Estimates from a network trained on simulations for real and hypothetical materials (not first-principles results).

Crystal & Theory & Remark & Result \\
\hline
Bi$_{4}$Ge$_{3}$O$_{12}$(100) [I-43d]/CsPbF$_{3}$(100) [Pm-3m] junction & ML-r2SCAN+rVV10 with HSE06 band edges & - & VBO (Bi$_{4}$Ge$_{3}$O$_{12}$ − CsPbF$_{3}$) -2.37 eV \\
Si(111) [Fd-3m]/AlAsO$_{4}$(0001) [P3$_{1}$21] junction & ML-r2SCAN+rVV10 with HSE06 band edges & - & VBO (Si − AlAsO$_{4}$) 4.31 eV \\
cubic BN(110)/orthorhombic LaCrO3(100) heterointerface & ML-r2SCAN+rVV10 with HSE06 band edges & - & VBO (BN − LaCrO$_{3}$) 0.81 eV \\
Pnnm OsP2(101) on Fm-3m Mg2Sn(110) & ML-r2SCAN+rVV10 with HSE06 band edges & - & VBO (OsP$_{2}$ − Mg$_{2}$Sn) -0.63 eV \\
SrS(100) [Fm-3m]/RuSb$_{2}$(110) [Pnnm] junction & ML-r2SCAN+rVV10 with HSE06 band edges & - & VBO (SrS − RuSb$_{2}$) -0.95 eV \\
LiNbO$_{2}$(0001) [P6$_{3}$/mmc]/AlSb(111)A [F-43m] junction, coincidence cell 2 & ML-r2SCAN+rVV10 with HSE06 band edges & - & VBO (LiNbO$_{2}$ − AlSb) 0.43 eV \\
MgV$_{2}$O$_{6}$(001) [C2/m]/Si(100) [Fd-3m] junction & ML-r2SCAN+rVV10 with HSE06 band edges & - & VBO (MgV$_{2}$O$_{6}$ − Si) -2.94 eV \\
InAs(111)A [F-43m]/Bi$_{2}$Se$_{3}$O$_{10}$(100) [C2/c] junction & ML-r2SCAN+rVV10 with HSE06 band edges & - & VBO (InAs − Bi$_{2}$Se$_{3}$O$_{10}$) 3.16 eV \\
I-42d CuAlSe2(110) on P-3m1 Mg3Sb2(0001) & ML-r2SCAN+rVV10 with HSE06 band edges & - & VBO (CuAlSe$_{2}$ − Mg$_{3}$Sb$_{2}$) -0.94 eV \\
Nd$_{2}$O$_{2}$Te(103) [I4/mmm]/ZrO$_{2}$(110) [Pca2$_{1}$] junction & ML-r2SCAN+rVV10 with HSE06 band edges & 4f levels left out & VBO (Nd$_{2}$O$_{2}$Te − ZrO$_{2}$) 2.99 eV \\
ZnO(0001)A [P6$_{3}$mc]/B$_{6}$As(0001) [R-3m] junction, coincidence cell 3 & ML-r2SCAN+rVV10 with HSE06 band edges & - & VBO (ZnO − B$_{6}$As) -0.57 eV \\
Li$_{3}$NbO$_{4}$(100) [I-43m]/AlGaN$_{2}$(100) [Pmc2$_{1}$] [wurtzite (11-20)] junction & ML-r2SCAN+rVV10 with HSE06 band edges & - & VBO (Li$_{3}$NbO$_{4}$ − AlGaN$_{2}$) -1.95 eV \\
BAs(111)B [F-43m]/AgGaS$_{2}$(101) [I-42d] junction & ML-r2SCAN+rVV10 with HSE06 band edges & - & VBO (BAs − AgGaS$_{2}$) 1.24 eV \\
CuGaSe$_{2}$(110) [I-42d]/CuGaS$_{2}$(110) [I-42d] junction & ML-r2SCAN+rVV10 with HSE06 band edges & - & VBO (CuGaSe$_{2}$ − CuGaS$_{2}$) 0.38 eV \\
GaN(11-20) [P6$_{3}$mc]/Ba$_{3}$SiO$_{5}$(001) [I4/mcm] junction, coincidence cell 3 & ML-r2SCAN+rVV10 with HSE06 band edges & - & VBO (GaN − Ba$_{3}$SiO$_{5}$) -0.40 eV \\
LiCl(100) [Fm-3m]/RbCl(100) [Fm-3m] junction, coincidence cell 2 & ML-r2SCAN+rVV10 with HSE06 band edges & - & VBO (LiCl − RbCl) -0.17 eV \\
InTaO$_{4}$(110) [P2/c]/ZnSiAs$_{2}$(110) [I-42d] junction & ML-r2SCAN+rVV10 with HSE06 band edges & - & VBO (InTaO$_{4}$ − ZnSiAs$_{2}$) -3.46 eV \\
IrF$_{3}$(01-12) [R-3c]/BaB$_{2}$O$_{4}$(11-20) [R3c] junction & ML-r2SCAN+rVV10 with HSE06 band edges & - & VBO (IrF$_{3}$ − BaB$_{2}$O$_{4}$) 1.56 eV \\
ZnO(10-10) [P6$_{3}$mc]/CuInSe$_{2}$(110) [I-42d] junction & ML-r2SCAN+rVV10 with HSE06 band edges & - & VBO (ZnO − CuInSe$_{2}$) -1.70 eV \\
Ar(100) [Fm-3m]/RbF(100) [Fm-3m] junction & ML-r2SCAN+rVV10 with HSE06 band edges & - & VBO (Ar − RbF) -3.72 eV \\
Li$_{2}$O(111) [Fm-3m]/SiO$_{2}$(100) [I-42d] junction & ML-r2SCAN+rVV10 with HSE06 band edges & - & VBO (Li$_{2}$O − SiO$_{2}$) 2.84 eV \\
NiF$_{2}$(100) [P4$_{2}$/mnm]/Cu$_{2}$ZnSnS$_{4}$(100) [I-4] junction & ML-r2SCAN+rVV10 with HSE06 band edges & - & VBO (NiF$_{2}$ − Cu$_{2}$ZnSnS$_{4}$) -2.68 eV \\
Ba$_{3}$MgNb$_{2}$O$_{9}$(0001) [P-3m1]/GaAs(110) [F-43m] junction & ML-r2SCAN+rVV10 with HSE06 band edges & - & VBO (Ba$_{3}$MgNb$_{2}$O$_{9}$ − GaAs) -1.38 eV \\
PbS(110) [Fm-3m]/YF$_{3}$(010) [Pnma] junction & ML-r2SCAN+rVV10 with HSE06 band edges & - & VBO (PbS − YF$_{3}$) 5.83 eV \\
Fm-3m NaH(100) on P2/c GdTaO4(001) & ML-r2SCAN+rVV10 with HSE06 band edges & 4f levels left out & VBO (NaH − GdTaO$_{4}$) 1.82 eV \\
rhombohedral RbLaS2(0001) on a cubic ZnSe(110) substrate & ML-r2SCAN+rVV10 with HSE06 band edges & - & VBO (RbLaS$_{2}$ − ZnSe) 2.28 eV \\
BaAgSb(10-10) [P6$_{3}$/mmc]/Mg$_{2}$Sn(110) [Fm-3m] junction & ML-r2SCAN+rVV10 with HSE06 band edges & - & VBO (BaAgSb − Mg$_{2}$Sn) 0.08 eV \\
BiOBr(001) [P4/nmm]/Sr$_{4}$P$_{2}$O(110) [I4/mmm] junction & ML-r2SCAN+rVV10 with HSE06 band edges & - & VBO (BiOBr − Sr$_{4}$P$_{2}$O) -3.10 eV \\
CuPN$_{2}$(110) [I-42d]/ZnPdF$_{6}$(0001) [R-3] junction & ML-r2SCAN+rVV10 with HSE06 band edges & - & VBO (CuPN$_{2}$ − ZnPdF$_{6}$) 2.31 eV \\
RbSmO$_{2}$(0001) [R-3m]/Ba$_{3}$SiO$_{5}$(112) [I4/mcm] junction & ML-r2SCAN+rVV10 with HSE06 band edges & 4f levels left out & VBO (RbSmO$_{2}$ − Ba$_{3}$SiO$_{5}$) -0.39 eV \\
SrS(100) [Fm-3m]/AuI(001) [P4$_{2}$/ncm] junction & ML-r2SCAN+rVV10 with HSE06 band edges & - & VBO (SrS − AuI) -0.11 eV \\
PbTiO$_{3}$(110) [Pm-3m]/CaPtO$_{3}$(010) [Cmcm] junction & ML-r2SCAN+rVV10 with HSE06 band edges & - & VBO (PbTiO$_{3}$ − CaPtO$_{3}$) 0.02 eV \\